Estimates, from a fitted model

Q: What is the ML-estimated H_V of Rb2CaO2 (rubidium calcium oxide) (Pbcn)?
A: 190 HV.